# Properties predicted by machine learning for known or invented materials (not calculations)

| Formula | Space group | Theory | Smallest eigenvalue of the unscreened plasma frequency tensor [eV] |
|---|---|---|---|
| Ca2GaPd2Pt | No. 143 | ML-r²SCAN | 3.41 |
| Ag17In9 | Cm | ML-r²SCAN | 5.25 |
| Ca2TaIr4P3 | No. 6 | ML-r²SCAN | 1.82 |
| Ba3Zn2Si3 | No. 63 | ML-r²SCAN | 0.96 |
| KMgU2ZnIn6 | No. 156 | ML-r²SCAN | 1.68 |
| Ba2MgCu6 | P6/mmm | ML-r²SCAN | 3.60 |
| Y2Zn3Al4Sn | P-4m2 | ML-r²SCAN | 2.48 |
| BaMg12Al2Ir3 | Pmm2 | ML-r²SCAN | 2.71 |
| Ti2GaAl6 | No. 12 | ML-r²SCAN | 3.16 |
| Pd3Ni2In | No. 11 | ML-r²SCAN | 4.01 |
| MgBe2Ge2 | P4/nmm | ML-r²SCAN | 2.34 |
| YCu2AlSi | No. 107 | ML-r²SCAN | 5.54 |
| Mg2PtAu | No. 59 | ML-r²SCAN | 6.52 |
| LaZn2Al6 | P4/mmm | ML-r²SCAN | 4.47 |
| Y4PTe2S | No. 10 | ML-r²SCAN | 2.23 |
| Zr4Zn2Ni6Ir3Ru9 | No. 186 | ML-r²SCAN | 1.98 |